amorphous Al0.46Mg0.35Te0.19O1.42 by ML-r2SCAN+rVV10 (remark: a learned potential made the glass) → tensile modulus 107 GPa
amorphous La0.61Hf0.22Ti0.13Si0.04O1.695 by ML-r2SCAN+rVV10 (remark: a learned potential made the glass) → tensile modulus 94 GPa
Er9Ni5Ge8 in Immm by ML-DFT-r2SCAN (remark: 4f levels left out) → estimated bandgap 0.00 eV
La10Tl5Te3S2 in R-3m, (10-11) surface by ML-r2SCAN+rVV10 → surface energy per unit area 0.95 J/m²
Li3B2(0001) surface in R-3m by ML-DFT-r2SCAN → work function Φ 3.08 eV
V3Rh on AlGaN2(0001) by ML-DFT-r2SCAN → γ_int 0.90 J/m²
ordered InSb0.5P0.5 in I-42d, neutral In vacancy (V(In)), In-rich by ML-r2SCAN+rVV10 → defect formation enthalpy ΔHf 3.27 eV
Ge/Cd0.0625Mg0.9375S0.5625Se0.4375 interface grown on AlAs(001) by ML-HSE06 with spin–orbit coupling (remark: this method failed a lab check) → CBO (Cd0.0625Mg0.9375S0.5625Se0.4375 − Ge) 0.34 eV